tetragonal CaPt2BiSi in P4/nmm
functional: ML-r2SCAN
bandwidth of hyperbolic dispersion: 0.000 eV

tetragonal CaBa2GeAl in I-4m2
functional: ML-r2SCAN
bandwidth of hyperbolic dispersion: 0.000 eV

tetragonal Y2CuIr in P4/mmm
functional: ML-r2SCAN
bandwidth of hyperbolic dispersion: 0.000 eV

orthorhombic DyCrSi in Pnma
functional: ML-r2SCAN
bandwidth of hyperbolic dispersion: 0.000 eV